Rough figures, taken from calculations and perturbed at random

We ran approximate HSE06 on the -1 state of interstitially diffusing As in ZrSiO4 (I41/amd) (zircon-type) and found that its hopping barrier for long-range diffusion (along [0 0 1]) is 0.43 eV.

We ran approximate HSE06 on interstitial C with charge +2 in cubic BN and found that its kinetic barrier to long-range diffusion (in all three dimensions) is 1.34 eV.

When In on the Ga sublattice and a single Si atom replacing Ga on neighbouring sites in β-Ga2O3 is calculated with approximate HSE06, the binding energy (positive if they attract) (between neutral defects) is -0.67 eV.

We ran approximate r2SCAN on Cu substituting Co and migrating via a Co vacancy in Co (P63/mmc) (hcp) and found that its energy barrier for diffusion (excluding formation) (in all three dimensions) is 1.12 eV.

We ran approximate HSE06 on interstitial Ga atoms carrying total charge +1 in HfSiO4 (zircon-type) and found that its kinetic barrier to long-range diffusion (along [0 0 1]) is 0.33 eV.

When the Al_Zn-N_O pair in wurtzite ZnO is calculated with approximate HSE06, the +1/0 level, VBM-referenced is 0.56 eV.

When F substituting for O as a nearest neighbour of substitutional As on the Ge site in rutile GeO2 (P42/mnm) is calculated with approximate HSE06, the binding energy (positive if they attract) (As_Ge(-1) + F_O(+1) → As_Ge–F_O(0)) is 1.06 eV.

When a vacancy of Si next to interstitial F in 4H-SiC is calculated with approximate HSE06 (remark: v_Si–F_i(+1) can rearrange into a lower defect; v_Si–F_i can rearrange into a lower defect), the transition level above valence band (+1/0) is 0.54 eV.

When Mg substituting for Zr next to a Ti atom occupying a Zr site in monoclinic ZrO2 is calculated with approximate HSE06, the E_B (neutral) is 0.25 eV.

We ran approximate HSE06 on Ga occupying one Sn site next to the N-on-O substitution in α-SnO and found that its binding energy at E_F = the conduction band's bottom is -0.26 eV.

When the Cu_i defect next to a single Zn atom replacing Al in alpha-Al2O3 is calculated with approximate HSE06 (remark: Zn_Al–Cu_i can rearrange into a lower defect), the binding energy (attraction positive) for Zn_Al(-1) + Cu_i(+2) → Zn_Al–Cu_i(+1) is 0.95 eV.

We ran approximate HSE06 on substitutional W on the Hf site paired with Zr substituting for Hf at nearest-neighbour distance in monoclinic HfO2 and found that its complex binding energy, W_Hf(+1) + Zr_Hf(0) → W_Hf–Zr_Hf(+1) is -0.21 eV.

We ran approximate r2SCAN on interstitial Au atoms carrying total charge +1 in C (diamond-cubic) and found that its kinetic barrier to long-range diffusion (in all three dimensions) is 4.74 eV.

We ran approximate HSE06 on Zr on Al's site next to Zr on Al's site in wurtzite AlN and found that its binding energy for Zr_Al(-1) + Zr_Al(0) → Zr_Al–Zr_Al(-1) is 1.77 eV.

When vacancy-assisted Re on Ti sites (with V_Ti) in rock-salt TiC is calculated with approximate r2SCAN (remark: The search reached its limit of time before it had tried every likely hop, so a lower path is likelier than usual; The C atoms round a vacancy of Ti can bond to each other in many ways, of which a search meets only some), the diffusion barrier (in all three dimensions) is 4.45 eV.

When a B_Si substitution next to a C_i interstitial in c-Si is calculated with approximate HSE06, the pair binding energy at total charge +1 is 1.98 eV.